compound, symmetry, case, functional, remark, result
Ba2In2O5, Pbam, -, ML-HSE06, -, estimated band gap 2.2 eV
In2Te5, Cc, interstitial H, "an ML model of the study of a defect (r²SCAN+rVV10, against HSE06's band edges)", further charges may be stable, "defect's formation energy in mid-gap, under the growth that favours it 1.4 eV"
Ca₂CrO₁₂Re₂, P1̄, -, ML-HSE06, -, estimated band gap 4.1 eV
S₃SnZn, C222₁, temperature: 300, ML-r2SCAN, -, mean lattice thermal conductivity with one isotope of each element at 300 K by the Boltzmann equation in r2SCAN 6 W/(m K)
amorphous As94Sr6 oxynitride with 35% N, -, -, an ML model of a learned potential, -, density 4.1 g/cm³
Sb(0001)/zircon-type ScPO₄(100) interface, -, -, ML-r²SCAN+rVV10 with HSE06 band edges, -, electron barrier 2.1 eV
Al₅LiO₈, P4₃32, -, ML-r2SCAN, -, electronic permittivity 3.0
BCaGaO₆Ti, P2₁/c, -, ML-HSE06, -, estimated band gap 4.9 eV
CsF₅FrKORu, P3₁21, -, ML-r2SCAN, -, energy of formation -2.5 eV/atom
Ca3AsP, R-3c, -, ML-r²SCAN+rVV10, -, mean electron mass 0.5 m_e
non-crystalline Al₂O₃-Y₂O₃ (molar ratio 78:22), -, -, ML-r2SCAN, a learned potential made the glass, static dielectric constant 11
AgCo₂DyNi, I4̄m2, -, ML-r2SCAN, -, phonon-limited resistivity at 300 K 17 μΩ cm